ML estimates for known or invented materials (not first-principles results):

ML-r²SCAN+rVV10 with HSE06 band edges run on hexagonal TaSi₂ (0001) on rhombohedral BiI₃ (0001) (remark: this method failed a lab check) finished: hole barrier = 2.4 eV